I4/m Ti4O5(001) on F-43m ZnTe(110) | ML-r2SCAN+rVV10 with HSE06 band edges (remark: this method failed a lab check) | Schottky barrier to the conduction band: 0.84 eV
germanium monoxide (GeO) [Pca21, #29], substitutional aluminum on the germanium site | ML-HSE06 (remark: further charges may be stable) | acceptor ionization energy (0/-): 1.42 eV
copper tantalum telluride (Cu3TaTe4) [P-43m, #215], hydrogen in an interstitial position | ML-DD-RSH-CAM (remark: further charges may be stable) | trap level Et − Ev (+/0): 0.55 eV
N2NiTh [P4/mmm, #123], neutral nitrogen monovacancy, N-rich | ML-r²SCAN | E_form: 0.64 eV
InMnO6Sb [P-31c, #163] | ML-r2SCAN+U and PBEsol+U | static k value: 14.6
Ti19B5 [Pmmm], (123) surface | ML-r²SCAN | WF: 3.82 eV
CrSi2V [P21, #4], (10-1) facet | ML-r²SCAN | WF: 4.56 eV
Ag2Au9Cu22Pd3 [C2/m, #12] | ML-r²SCAN | heat of formation: -0.04 eV per atom
BaCa2O8V2 [I-4m2, #119] | ML-HSE06 | electronic contribution to the dielectric constant: 3.44
film of Pt(111) [Fm-3m] on BaO2H2(001) [P21/c] | ML-r2SCAN+rVV10 with HSE06 band edges (remark: this method failed a lab check) | Schottky barrier to the conduction band: 3.92 eV
Ba4N4Zr [P-1, #2], neutral nitrogen monovacancy, N-rich | ML-r²SCAN | E_form: 2.38 eV
film of Y3Ge5(011) [Fdd2] on MgAl2O4(110) [Fd-3m] | ML-r2SCAN+rVV10 with HSE06 band edges (remark: this method failed a lab check) | Schottky barrier to the conduction band: 3.16 eV